A fitted model's guesses for real and hypothetical materials (not calculations)

| formula | symmetry | system | theory | remark | result |
|---|---|---|---|---|---|
| Ti2WO7 | P-1 | (101) surface | ML-r2SCAN | - | ionization potential 8.1 eV |
| Ho3Co2Al4 | #74 | - | ML-r2SCAN | - | B0 89 GPa |
| junction between LaScO3 and K0.5Na0.5SbO3, coherently strained to (001)-oriented LaIn0.5Lu0.5O3 | - | - | an ML model of a dielectric-dependent hybrid + spin-orbit coupling | this method failed a lab check | conduction band lineup (second layer measured from the first layer) -4.0 eV |
| Tl in hcp Co at 700 K | - | - | ML-r2SCAN | - | GB segregation free energy -0.8 eV |
| KMnO2 | #11 | - | ML-r2SCAN | - | direction-averaged coefficient of linear thermal expansion (CLTE) at room temperature 16 ppm/°C |
| Fr3MgH5 | I4/mcm | - | ML-r2SCAN | without LO-TO splitting | top zone-centre optical mode 1299 cm⁻¹ |
| film of FeNb on a-HfO2 | - | - | ML-r2SCAN | a learned potential made the glass | unrelaxed W_sep 3.0 J m-2 |
| Ti2ZnSe | #194 | Zn_i diffusion, path: the easiest | ML-r2SCAN on a learned potential's paths | - | barrier height for migration 0.3 eV |
| Ta with Hf in solid solution (700 K) | - | - | ML-r2SCAN | - | GB segregation free energy -0.4 eV |
| Sr2Zn5Ge(112) surface | #63 | - | ML-r2SCAN | - | surface energy σ 0.8 J m-2 |
| LiAlBi2 | #129 | - | ML-r2SCAN | - | resistivity ρ at 300 K 29 μΩ·cm |
| amorphous As66Ge13Se21 | - | - | ML-r2SCAN+D3 | a learned potential made the glass | predicted Eg (without band tails) 1.3 eV |
| La2MgIn9 | P4/mmm | - | ML-r2SCAN | - | formation enthalpy -0.4 eV atom⁻¹ |
| amorphous Si0.6Ti0.4O1.45N0.36 on GaN | - | - | ML-r2SCAN with hybrid band edges | a learned potential made the glass; this method failed a lab check | CBO (insulator relative to the semiconductor) 1.6 eV |
| amorphous Si56Al34B5Mg5 oxide | - | - | ML-r2SCAN | a learned potential made the glass | εs 5.1 |
| ScZrNi2SnSb | #160 | - | ML-HSE06 | - | predicted energy gap 0.6 eV |
| K2TiF6 | Fm-3m | Sr on K's site | ML-HSE06 | further charges may be stable | (+/0) defect level above the top of the valence band 6.1 eV |
| Nb3B3As | #63 | (B_Nb + Nb_B) defect complex, charge: 0 | ML-r2SCAN | - | swap energy ΔE_swap for two nearby atoms 7.7 eV |
| amorphous Si83Ba17 oxide | - | - | ML-r2SCAN+rVV10 | a learned potential made the glass | mass density (ρ) 2.9 g/cc |
| film of Cr3Ti on a-HfO2 | - | - | ML-r2SCAN | a learned potential made the glass | unrelaxed W_sep 3.4 J m-2 |
| TaAl3 in contact with Si (111), with In segregation | - | - | ML-r2SCAN with HSE06 band edges | this method failed a lab check | barrier height ΦBn 0.6 eV |
| amorphous Al0.61Si0.39O1.297N0.266 | - | - | ML-r2SCAN | a learned potential made the glass | ΔEf -2.7 eV atom⁻¹ |
| CaLaMgSbO6 | P21 | - | ML-r2SCAN | - | B0 149 GPa |
| nickel (Ni) | #194 | P as a dilute alloying solute | ML-r2SCAN | - | E_sol relative to the pure solute element -1.0 eV |
| junction between β-Al0.5Ga1.5O3 and β-Al1.25Ga0.75O3, coherently strained to (−201)-oriented β-Ga2O3 | - | - | an ML model of a dielectric-dependent hybrid + spin-orbit coupling | this method failed a lab check | valence band lineup (first layer measured from the second layer) 0.2 eV |
| InGaN2 | I-42d | interstitial H, in the growth that favours it most | ML-r2SCAN with HSE06 band edges | further charges may be stable | formation energy ΔEf with the Fermi level at the center of the bandgap 0.5 eV |
| junction between BiAl0.5Sc0.5O3 and CaGeO3, coherently strained to (001)-oriented SrHfO3 | - | - | an ML model of a dielectric-dependent hybrid + spin-orbit coupling | this method failed a lab check | valence band lineup (first layer measured from the second layer) 0.7 eV |
| BaO (100)/GeS (100) stack | - | - | ML-r2SCAN+rVV10 with HSE06 band edges | - | valence band lineup (film measured from the substrate) -1.1 eV |
| CaEr2BeAl2Si2O12 | #142 | - | ML-r2SCAN | 4f levels left out | predicted energy gap 5.6 eV |
| junction between In0.375Ga0.625As0.125P0.875 and Al0.5Ga0.5As, coherently strained to (110)-oriented Ge | - | - | ML-HSE06 + spin-orbit coupling | this method failed a lab check | valence band lineup (first layer measured from the second layer) -0.1 eV |
| junction between NaSbO3 and K0.5Na0.5Ta0.25Nb0.75O3, coherently strained to (001)-oriented Ba0.5Ca0.5SnO3 | - | - | an ML model of a dielectric-dependent hybrid + spin-orbit coupling | this method failed a lab check | conduction band lineup (second layer measured from the first layer) 0.8 eV |
| NiHf2O5 | Pbam | (041) surface | ML-r2SCAN | - | surface energy σ 1.2 J m-2 |